Estimates for ideal, clean interfaces

Crystal  Theory  Remark  Work of separation [J/m²]
TiTe2(0001)/ZnO(0001)B stack  surrogate r2SCAN+rVV10  this method failed a lab check: work of separation  0.61
Pa-3 PtP2(100) on R-3m SrCN2(01-12)  surrogate r2SCAN+rVV10  -  0.7
Ir(001)/MoO2(010)  surrogate r2SCAN+rVV10  this method has passed no lab check, and failed one on pairs that react  2.39
Pt(111) on NiGe(210) (MnP structure)  surrogate r2SCAN+rVV10  this method has passed no lab check, and failed one on pairs that react  3.38
P-3m1 Ta2C(01-11) on P-3m1 SrMg2Sb2(0001)  surrogate r2SCAN+rVV10  this method failed a lab check: work of separation  1.58
TaRu(111)/YMg(110) stack  surrogate r2SCAN+rVV10  -  3.54
YPd3(110)/Mo3Ge(110) stack  surrogate r2SCAN+rVV10  -  4.35
PtSb(10-10)/hexagonal Co(0001) stack  surrogate r2SCAN+rVV10  -  2.21
MgSe(100)/Sr3P4(110) stack  surrogate r2SCAN+rVV10  -  0.53
Ta2AlC(0001)/K2HgO2(001) stack  surrogate r2SCAN+rVV10  this method failed a lab check: work of separation  0.71
TaB(010)/BaMg2P2(0001) stack  surrogate r2SCAN+rVV10  this method failed a lab check: work of separation  2.07
W2C(101)/Ti2GaC(0001) stack  surrogate r2SCAN+rVV10  -  4.8
CaMoO4(001)/rhombohedral LaAlO3(11-20) stack  surrogate r2SCAN+rVV10  -  1.01
NiSi2(110)/CdP2(100) stack  surrogate r2SCAN+rVV10  this method failed a lab check: work of separation  0.99
AlB2-type YSi2(10-11)/Hf(0001) stack  surrogate r2SCAN+rVV10  -  3.27
Sr3V2O8(0001)/SrGa4O7(100) stack  surrogate r2SCAN+rVV10  -  2.03
ZrSe3(001)/CaHI(001) stack  surrogate r2SCAN+rVV10  -  0.21
MgF2(100)/Ca4Bi2O(001) stack  surrogate r2SCAN+rVV10  -  0.75
TiSi2(010) (Fddd)/PtSb(10-10) stack  surrogate r2SCAN+rVV10  -  1.91
TiIr3(111)/CuAl2(110) stack  surrogate r2SCAN+rVV10  -  4.93
hexagonal GaN(10-10)/4H SiC(0001)A stack  surrogate r2SCAN+rVV10  -  3.83
WP2(021)/CuSe2(010) stack  surrogate r2SCAN+rVV10  -  0.63
Nb3Pt(111)/BaF2(111) stack  surrogate r2SCAN+rVV10  this method failed a lab check: work of separation  1.47
AuSn(10-10)/CaGeN2(001) stack  surrogate r2SCAN+rVV10  this method failed a lab check: work of separation  1.42
Pa-3 PdAs2(100) on F-43m InP(110)  surrogate r2SCAN+rVV10  this method failed a lab check: work of separation  1.24
Ce(001)/PbO(001)  surrogate r2SCAN+rVV10  this method failed a lab check: a work of adhesion's change between two substrates  0.69
InGaP2(100) [zincblende (110)]/Ba2MgWO6(100) stack  surrogate r2SCAN+rVV10  -  0.77
hexagonal MoTe2(0001)/OsAl2(101) stack  surrogate r2SCAN+rVV10  -  0.68
Be(0001)/Bi2O3(−101)  surrogate r2SCAN+rVV10  this method failed a lab check: a work of adhesion's change between two substrates  1.53
PdAs2(111)/YCu5(0001) stack  surrogate r2SCAN+rVV10  -  2.7
HfB2(0001)/Zn2SnO4(101) [spinel (111)] stack  surrogate r2SCAN+rVV10  this method failed a lab check: work of separation  3.22
Ce(111)/HfSi(210)  surrogate r2SCAN+rVV10  this method has passed no lab check, and failed one on pairs that react  2.81